Values estimated by a neural network (not calculations)

ML-r2SCAN+rVV10 with HSE06 band edges gives interstitial H in thallium silver neptunium sulfide TlAgNpS<sub>3</sub> (Cmcm, orthorhombic) (remark: further charges may be stable) a (+1/0) charge transition level above the VBM of 1.3 eV.
ML-r2SCAN+rVV10 with HSE06 band edges predicts that the In (101)–monolayer PtSe<sub>2</sub> interface (remark: this method failed a lab check) has a Schottky barrier height for electrons of 0.6 eV.
ML-r2SCAN+rVV10 predicts that P6<sub>4</sub>22 TaSi<sub>2</sub> (10-10) on a Fm-3m PbF<sub>2</sub> (111) substrate (remark: this method failed a lab check) has a work of interfacial separation of 1.4 J/m².
ML-r2SCAN with HSE06 band edges gives NbGa3 on InP(001) (remark: this method failed a lab check) a Schottky barrier height for electrons of 0.3 eV.
ML-DFT (r2SCAN) gives melt-quenched amorphous Ni-Al-Co-P (22 at.% Al, 20 at.% Co and 12 at.% P, balance Ni) (remark: a learned potential made the glass; the modulus is about 15% above a fully relaxed glass's) a Young's modulus of 137 GPa.
ML-r2SCAN+rVV10 gives Fm-3m CaF2(111) on Fm-3m CaS(100) (remark: this method failed a lab check) a work of interfacial separation of 0.6 J/m².
ML-hybrid DFT (HSE06) predicts that K2AgGaCl6 (Fm-3m) has an estimated energy band gap of 2.2 eV.
ML-r2SCAN+U gives the (111) face of sodium molybdenum oxide NaMo<sub>2</sub>O<sub>4</sub> (C2/c, monoclinic) (from the bulk band edges) an ionisation energy of 4.1 eV.
ML-r2SCAN+rVV10 predicts that bilayer La2GeI2 (remark: this method failed a lab check) has an interlayer separation energy of 0.20 J/m².
ML-r2SCAN with HSE06 band edges gives a Mn dopant on a Sb site in Sr<sub>3</sub>Al<sub>3</sub>Ge<sub>2</sub>SbO<sub>14</sub> (P321, trigonal) (remark: further charges may be stable) a (0/-1) charge transition level above the VBM of 1.5 eV.
ML-r2SCAN with HSE06 band edges predicts that a S dopant on an O site in GeO<sub>2</sub> (Pbcn, orthorhombic) (Δμ at the growth limit of lowest defect ΔH<sub>f</sub>) (remark: further charges may be stable) has an energy of defect formation with the Fermi level at the gap centre of 3.2 eV.
ML-r2SCANh gives the lanthanum aluminum nitride LaAl<sub>3</sub>N<sub>4</sub> (P3<sub>1</sub>21, trigonal) an enthalpy of formation of -1.5 eV/atom.
ML-DFT (r2SCAN) gives the (210) face of Hf-Co-Mg compound Hf<sub>2</sub>CoMg (Fm-3m, cubic) a vacuum work function of 3.6 eV.
ML-r2SCAN+rVV10 gives the Ge–Sb antisite pair in GeSb<sub>4</sub>Te<sub>7</sub> (P-3m1, trigonal) (charge: 0) a formation energy of a pair of neighbouring anti-site defects of 0.0 eV.
ML-RPBE predicts that the (10-10) face of Mg-In compound Mg<sub>3</sub>In (P6<sub>3</sub>/mmc, hexagonal) has a RPBE-calculated oxygen adsorption energy ΔE_O* of -1.4 eV.
ML-r2SCAN+rVV10 gives monolayer GaTe on graphite an unrelaxed interfacial cleavage energy of 0.3 J/m².
ML-hybrid DFT (HSE06) gives RbBaLiCu<sub>2</sub>S<sub>4</sub>Cl<sub>2</sub> (I222, orthorhombic) an estimated energy band gap of 2.2 eV.
an ML model of a dielectric-dependent hybrid+SOC predicts that the YScO<sub>3</sub>/SrSnO<sub>3</sub> heterojunction grown on SrHfO<sub>3</sub>(001) (remark: this method failed a lab check) has a valence band lineup (YScO<sub>3</sub> measured from SrSnO<sub>3</sub>) of 0.8 eV.
ML-DFT (r2SCAN) predicts that V4PbC2As (C2) has a Drude plasma frequency of 2.6 eV.
ML-r2SCAN+rVV10 predicts that glassy S-Si-Ge-Te (24 at.% Si, 19 at.% Ge and 7 at.% Te, balance S) (remark: a learned potential made the glass) has a mass density of 2.7 g/cm^3.
ML-DFT (r2SCAN) gives the (0001) surface of La6Al2VRh4 (P-6m2) a fluorine adsorption energy calculated with the r²SCAN functional of -3.1 eV.
ML-DFT (r2SCAN) predicts that amorphous In49Ga36Sn15 oxide (remark: a learned potential made the glass) has a dielectric constant κ (static) of 14.
ML-r2SCAN+rVV10 gives the Y-Ir-Rh-Au compound YIr<sub>7</sub>Rh<sub>14</sub>Au<sub>2</sub> (I4/m, tetragonal) a bulk elastic modulus of 275 GPa.
ML-HSE06+SOC predicts that the Ga<sub>0.8125</sub>In<sub>0.1875</sub>As/In<sub>0.625</sub>Ga<sub>0.375</sub>Sb<sub>0.5625</sub>P<sub>0.4375</sub> heterojunction grown on InP(001) (remark: this method failed a lab check) has a valence band lineup (In<sub>0.1875</sub>Ga<sub>0.8125</sub>As measured from In<sub>0.625</sub>Ga<sub>0.375</sub>Sb<sub>0.5625</sub>P<sub>0.4375</sub>) of -0.3 eV.
ML-r2SCAN+rVV10 predicts that Cmc21 Ca3Ti2O7(100) on Fd-3m Si(100), fit 3 (remark: this method failed a lab check) has a work of interfacial separation of 1.5 J/m².
ML-r2SCAN+rVV10 with HSE06 band edges gives P4<sub>2</sub>/mnm IrO<sub>2</sub> (101)/Pmc2<sub>1</sub> InGaN<sub>2</sub> (110) [wurtzite (10-10)] (remark: this method failed a lab check) a Schottky barrier height for electrons of 0.3 eV.
ML-DFT (r2SCAN) gives the sodium strontium tantalum oxide Na<sub>3</sub>Sr<sub>2</sub>TaO<sub>6</sub> (C2/m, monoclinic) (remark: without LO-TO splitting) a highest Γ-point phonon frequency of 657 cm-1.
ML-hybrid DFT (HSE06) predicts that CrP<sub>6</sub>H<sub>18</sub>I<sub>7</sub> (C2/m, monoclinic) has an estimated energy band gap of 2.3 eV.
ML-r2SCAN+rVV10 with HSE06 band edges predicts that Fm-3m Pd (100)/Pbca HfO<sub>2</sub> (010) (remark: this method failed a lab check) has a Schottky barrier height for electrons of 2.4 eV.
ML-DFT (r2SCAN) predicts that Co<sub>3</sub>Cd on top of a-Al<sub>2</sub>O<sub>3</sub> (remark: a learned potential made the glass) has a work of separation with slabs frozen at the interface geometry of 0.7 J/m².
ML-DFT (r2SCAN) predicts that the (010) surface of Bi2Pd2O7 (Cmce) (from the bulk band edges) has an ionisation energy of 5.4 eV.
ML-DFT (r2SCAN) predicts that the lutetium yttrium oxide Lu<sub>15</sub>YO<sub>24</sub> (C2, monoclinic) has a hole effective mass of 4 m0.